Approximate values from a learned model for materials that may not exist.

[ML-r²SCAN] amorphous HfO2 covered by Al3Ca, with 2 O/nm² at the interface (remark: a learned potential made the glass; this method failed a lab check): effective work function = 3.38 eV